Machine-learning estimates for known or invented materials.

Q: What does ML-r²SCAN+rVV10 give for 1L α-In2Se3 (octahedral In down) contacted by RuO2(110)?
A: The work per unit area to rigidly separate the interface is 0.48 J/m2.

Q: What does ML-r²SCAN+rVV10 give for a (121)-oriented tetragonal AlO5P surface in No. 85?
A: The surface energy per unit area is 0.73 J/m2.

Task: estimate the ML-r2SCAN meta-GGA result for monoclinic calcium mercury oxide CaHg7O8 in No. 8.
Answer: orientation-averaged linear expansion coefficient α(300 K) 8.7 ppm/K

Task: estimate the ML-r²SCAN+U result for monoclinic palladium chromium fluoride PdCrF5 in No. 15.
Answer: conduction-band effective mass 2.27 m_0

Task: estimate the ML-HSE06 with spin–orbit coupling result for the In0.1875Ga0.8125As0.3125Sb0.6875/InAs1−xPx (x = 0.375) heterojunction, pseudomorphic on GaAs(110) (remark: this method failed a lab check).
Answer: valence-band offset (In0.1875Ga0.8125As0.3125Sb0.6875 minus InAs0.625P0.375) 0.75 eV

Task: estimate the ML-r²SCAN+rVV10 result for Li2SnI6 in P-31m.
Answer: conduction-band effective mass 0.55 m_0

Task: estimate the ML-r2SCAN meta-GGA result for tetragonal Mn-Zr-Ag compound Mn3ZrAg2 in No. 99.
Answer: rigidity modulus 43.9 GPa

Q: What does ML-r²SCAN+rVV10 give for Y6BiSe8 in Fm-3m?
A: The plasma frequency is 2.67 eV.

Q: What does ML-r²SCAN+rVV10 give for Fd-3m MgCu2(111) deposited on Pnma Sb2S3(100) (remark: this method failed a lab check)?
A: The work of separation is 1.59 J/m2.

Task: estimate the ML-r²SCAN+U result for a (121)-oriented tetragonal silver copper oxide AgCu3O4 surface in No. 84.
Answer: ionization potential (IP) 5.74 eV

Q: What does ML-r²SCAN+U, with HSE06's ε∞ give for magnesioferrite (Fe2MgO4)?
A: The εs is 14.6.

Q: What does ML-r²SCAN+rVV10 give for a (0001)-oriented trigonal lanthanum tin bromide La2SnBr2 surface in No. 164?
A: The ionization potential (IP) is 4.38 eV.

Task: estimate the ML-HSE06 with spin–orbit coupling result for In0.875Ga0.125As/In0.75Al0.25As0.125P0.875 on In0.625Al0.375As(001) (remark: this method failed a lab check).
Answer: valence-band offset (In0.875Ga0.125As minus In0.75Al0.25As0.125P0.875) 0.47 eV

Task: estimate the ML-r²SCAN+rVV10 with HSE06 band edges result for P4/nmm Ta2Se(001) on top of Pm-3m TlCl(100) (remark: this method failed a lab check).
Answer: Ec − EF at the interface 0.82 eV

Task: estimate the ML-r²SCAN+rVV10 result for bilayer GaI (remark: this method failed a lab check).
Answer: work of separation 0.218 J/m2

Task: estimate the ML-r²SCAN+rVV10 result for 1L BiOI contacted by Sn(100).
Answer: work per unit area to rigidly separate the interface 0.30 J/m2

Q: What does ML-r²SCAN+rVV10 give for a (103)-oriented tetragonal Pt-Ni-Al compound Pt2NiAl surface in No. 139?
A: The workfunction is 4.81 eV.

Task: estimate the ML-r2SCAN meta-GGA result for monoclinic thallium barium protactinium oxide TlBa2PaO6 in No. 12.
Answer: conduction-band effective mass 1.19 m_0

Q: What does ML-r²SCAN with HSE06 band edges give for O on Mg's site in Mg3N2 in Ia-3 (remark: further charges may be stable)?
A: The (-/0) CTL above the VBM is 1.73 eV.

Task: estimate the ML-HSE06 with spin–orbit coupling result for the AlSb/InxGa1−xAs (x = 0.875) heterojunction, pseudomorphic on Si0.03125Ge0.96875(001) (remark: this method failed a lab check).
Answer: conduction-band offset (In0.875Ga0.125As minus AlSb) -0.58 eV

Q: What does ML-r²SCAN+U give for a neutral Gd monovacancy (V_Gd) in orthorhombic gadolinium lead oxide Gd2PbO4 in No. 61 (Gd-rich)?
A: The E_f is 11.22 eV.

Task: estimate the ML-r2SCAN meta-GGA result for a neutral In monovacancy (V_In) in tetragonal copper magnesium indium sulfide CuMg2InS4 in No. 121 (In-rich).
Answer: E_f 4.29 eV

Q: What does ML-r2SCAN meta-GGA give for a neutral C vacancy in IrZn4C3 in Pc (C-rich)?
A: The E_f is 0.67 eV.

Q: What does an ML model of a learned potential give for Se14Te86 glass?
A: The specific mass is 5.70 g/cm³.